Estimates, from a fitted model

# ML-estimated thermal conductivity [W/(m K)]; ML-estimated atomic volume [Å³]; ML-estimated enthalpy of formation from the elements [eV per atom]; ML-estimated modulus of rigidity [GPa]
MnNa₂O₇V₂ (C2/c) is 1.92 13.57 -2.36 23.7
BaN is 1.80 25.2 -0.64 17.3
Ga3SiAgSe7 is 0.78 24.1 -0.66 21.6
As₂Ni₃Os is 7.7 12.74 -0.24 58
As₄ClCo₃CsNa₂O₁₄ is 1.79 14.82 -1.64 27.2
MnTe₆H₈C₃N₂ is 1.58 18.86 -0.03 6.8
BrCl₂KZn is 0.70 28.3 -1.72 7.8
AgO₈S₂Y is 1.60 12.87 -2.02 27.1
BiKTe₂ is 0.78 36.3 -0.61 15.8
Bi₃ErO₁₀Sr₄ is 1.15 17.16 -2.45 34.0
CsO₉S₂V (Pnma) is 1.79 15.11 -1.90 16.9
AsCoTi is 10.1 13.64 -0.81 94
BiNiSb is 29.6 21.5 -0.18 35.3
KO₈Te₂Y is 2.89 14.00 -1.94 39.3
HoN₃O₉ is 1.64 13.20 -0.97 12.5
Mn₁.₈₄Al₀.₃₂Si₀.₈₄S₃.₈Te₀.₂ is 1.58 20.6 -0.99 26.3